Values estimated by a neural network for materials that may not exist (not calculations)

Compound  Symmetry  System  Theory  Remark  Result
hexagonal TaB2(0001)/monoclinic SrAl4O7(110) interface  -  -  ML-r²SCAN+rVV10  this method failed a lab check  work of separation 1.92 J/m²
Y2Cu3Zn14  R-3m  -  ML-r2SCAN  -  shear modulus 56 GPa
Au(001) on TiSi2(001) (C49 structure)  -  -  ML-r²SCAN+rVV10  this method failed a lab check  work of separation 2.77 J/m²
amorphous magnesium strontium silicon oxynitride (Mg0.48Sr0.32Si0.2O0.8N0.267)  -  -  ML-r2SCAN  a learned potential made the glass  predicted gap with tail states 2.41 eV
P63mc InN(11-20) on P-3m1 SrZn2As2(10-11)  -  -  ML-r²SCAN+rVV10  this method failed a lab check  work of separation 1.17 J/m²
O1 Pb2 Sc6  P-3m1, #164  (0001) face  ML-r2SCAN  -  adsorption energy of F by r2SCAN -3.32 eV
HfSe2 monolayer/NiSi2(110) interface  -  -  ML-r²SCAN+rVV10  -  unrelaxed work of separation 0.36 J/m²
Sb  R-3m, #166  isolated Ba solute atom  ML-r²SCAN+rVV10  -  heat of solution from its element -1.12 eV
MnIrGe3  I4mm  -  ML-PBEsol  -  formation energy -0.13 eV per atom
Ca1 Co1 Sr1 Tc3 Zn2  P-6m2, #187  (30-31) face  ML-r2SCAN  -  work function 3.21 eV
Mg2Au/AlGaN2(000-1) stack  -  -  ML-r²SCAN with HSE06 band edges  this method failed a lab check  electron barrier 1.88 eV
Bi10 Ca2 O17  P1, #1  -  ML-HSE06  -  predicted band gap 3.33 eV
Lu1 O4 Sm1  Cm, #8  (1 1 -1) face, from the bulk band edges  ML-HSE06  4f levels left out  ionization potential 6.55 eV
Mg1 O6 Si1 Y2  P2_1/c, #14  Pd at an interstitial site (Pd_i)  an ML model of the study of a defect (r²SCAN, against HSE06's band edges)  further charges may be stable  defect's formation energy in mid-gap, under the growth that favours it 7.05 eV
CsCu3Mo4O16  P1  -  ML-r2SCAN  -  bulk modulus 34.1 GPa
Al0.5625Ga0.4375As0.0625P0.9375/Al0.6875Ga0.3125As heterostructure, coherently strained to (110)-oriented GaAs0.1875P0.8125  -  -  ML-HSE06 + spin-orbit coupling  this method failed a lab check  hole barrier from the first layer into the second -0.62 eV
cubic Ta3Al2C(100)/cubic Na2S(111) interface  -  -  ML-r²SCAN+rVV10  this method failed a lab check  work of separation 1.13 J/m²
Br1 Cl2 Sb1  Pnma, #62  -  ML-r²SCAN+rVV10, quasi-harmonic to first order  -  mean linear thermal expansion at 300 K by r2SCAN 35.4 10⁻⁶/K
a-Ga–Ge–Te–Se (13 at.% Ga, 34 at.% Ge, 10 at.% Te and 43 at.% Se)  -  -  ML-r²SCAN+D3  a learned potential made the glass  predicted gap without tail states 1.49 eV
Ti8AlBi2  C2/m  Ti and Al on each other's sites, charge: 0  ML-r2SCAN  -  energy to exchange two nearby atoms 0.65 eV
W(110) on LiTaO3(10−10) (lithium niobate structure)  -  -  ML-r²SCAN+rVV10 with HSE06 band edges  -  electron barrier 1.03 eV
Er5Ga3 on InAlP2(001)  -  -  ML-r²SCAN with HSE06 band edges  this method failed a lab check; 4f levels left out  electron barrier 0.72 eV
Bi1 Ga1 Na1 Sb3  Pnma, #62  (1 0 0) face, from the bulk band edges  ML-HSE06  -  ionization potential 3.96 eV
P4 Sc5  R-3m, #166  -  ML-r2SCAN  -  plasma frequency 2.40 eV
H3 O8 P1 Rb2 S1  P2/m, #10  -  ML-HSE06  -  electronic permittivity 2.17
Zn0.125Cd0.875S/Zn0.625Mg0.375Se on Al0.9375Ga0.0625As(110)  -  -  ML-HSE06 + spin-orbit coupling  this method failed a lab check  electron barrier from the first layer into the second 0.79 eV
apatite-type Ca5V3O12Cl  -  temperature: 300 K  ML-r²SCAN+U  -  isotopically pure lattice thermal conductivity 1.21 W/(m K)
CoHf2F2  I4/mmm  neutral F vacancy, F-rich  ML-r2SCAN  -  formation energy 4.80 eV
a-Hf0.38La0.33Al0.27Ta0.02Ox  -  -  ML-r2SCAN  a learned potential made the glass  static dielectric constant 18.6
O2 Th1  C2/m, #12  -  ML-r²SCAN+U  -  hole mass 2.20 m_e
Pd1 Se3 Sn4  Pm, #6  -  ML-r²SCAN+rVV10  -  formation energy -0.41 eV per atom
Cr1 Mn1 Si4  P3m1, #156  -  ML-r2SCAN  -  mean linear thermal expansion at 300 K 8.4 ppm/K